ML estimates (not simulated directly):

* Ba3Sn3P5 (space group I4mm): ML-r²SCAN+rVV10 plasma frequency 2.46 eV
* NaAlSe2 (space group R-3m): ML-r2SCAN static dielectric constant 13.2